Rough figures, taken from calculations and perturbed at random

Al2O3, In atom at an interstitial site in charge state +3, corundum by approximate r2SCAN => migration barrier (in all three dimensions) 3.44 eV